Estimated by a model fitted to DFT

1. cubic calcium difluoride, B–vacancy complex ($\mathrm{B_{Ca}}$–$\mathrm{V_{F}}$): ML-predicted DFT-HSE06 association energy (energy cost of separating the pair) for ($\mathrm{B_{Ca}}$-$\mathrm{V_{F}}$) (q = 0) from $\mathrm{B_{Ca}}$ (q = -1) + $\mathrm{V_{F}}$ (q = +1) 1.59 eV
2. zinc-blende GaSb (F-43m), Ba on Ga's site next to Si on Ga's site: ML-estimated DFT-HSE06 association energy (energy cost of separating the pair) for ($\mathrm{Ba_{Ga}}$-$\mathrm{Si_{Ga}}$) (q = 0) from $\mathrm{Ba_{Ga}}$ (q = -1) + $\mathrm{Si_{Ga}}$ (q = +1) 0.38 eV
3. gallium mononitride (GaN), Ca–Re complex ($\mathrm{Ca_{Ga}}$–$\mathrm{Re_{Ga}}$): estimated DFT-HSE06 association energy (energy cost of separating the pair) for ($\mathrm{Ca_{Ga}}$-$\mathrm{Re_{Ga}}$) (q = -1) from $\mathrm{Ca_{Ga}}$ (q = -1) + $\mathrm{Re_{Ga}}$ (q = 0) 0.29 eV
4. elemental silicon (Si), Mn–Na complex ($\mathrm{Mn_{i}}$–$\mathrm{Na_{i}}$): ML-DFT-HSE06 association energy (energy cost of separating the pair) for Fermi energy at mid-gap -0.05 eV